Estimated by a model fitted to DFT

[surrogate r2SCAN+rVV10] HfSiS(001)/CdF2(110) (remark: this method failed a lab check: work of separation): interfacial work of separation = 0.78 J m-2
[surrogate r2SCAN+rVV10] V3B4(001)/IrGe(001): interfacial work of separation = 4.3 J m-2
[surrogate r2SCAN+rVV10] Fm-3m Co2MnAl(110) on P21/m ZrTe3(001): interfacial work of separation = 1.76 J m-2
[surrogate r2SCAN+rVV10] Ho(10-10)/hexagonal GaN(11-20) (remark: this method failed a lab check: work of separation): interfacial work of separation = 2.96 J m-2